ML-DFT (r2SCAN) predicts that Hf<sub>2</sub>Si<sub>3</sub>S [Cmcm, No. 63] has a permittivity at 633 nm (ε2) of 18.0. ML-r2SCAN+rVV10 gives the GaSe(0001) (P6<sub>3</sub>/mmc)/hexagonal CaAgAs(10-10) interface an interface dipole of 0.18 eV. ML-r2SCAN+rVV10 gives P4/mmm Sr2Nb5O9(001) on P63mc CdSe(0001)A a shortest distance across of 2.56 Å. ML-DFT (r2SCAN) predicts that NdPt<sub>4</sub>Sn<sub>6</sub> [I-42m, No. 121] has an interband ε2 (0.5 eV) of 66.